Calculated results with some random noise added

Crystal  Space group  System  Method  Pairing energy for Sc_Hf[1-] + Si_Hf[0] -> (Sc_Hf–Si_Hf)[1-] (positive means attraction) [eV]
HZO  Pc  Sc_Hf-Si_Hf, atomically ordered alloy  approximate hybrid DFT (HSE06)  0.04